Surrogate-model predictions (not first-principles results):

With ML-r2SCAN, we obtain for Sr2RhPd3As4 (space group P-4m2) an estimated VBM–CBM gap of 0.00 eV.
Calculations on TaWCr2C3 (space group Cm) with ML-r2SCAN yield an estimated VBM–CBM gap of 0.00 eV.
With ML-r2SCAN, we obtain for CaSi4O9 (space group P-6c2, no. 188) an estimated VBM–CBM gap of 5.24 eV.
With ML-r2SCAN, we obtain for LaCuAs2 (space group Fmm2, no. 42) an estimated VBM–CBM gap of 0.00 eV.